# ML estimates

Calculations on the (110) surface of Pb2MgO5 in Cmcm with ML-r²SCAN yield a VBM depth below vacuum of 6.80 eV.
Calculations on Rb2Na6Ge3Br14 in I-4 with ML-r²SCAN+rVV10 yield an effective mass of a hole (m*_h) of 2.10 m0.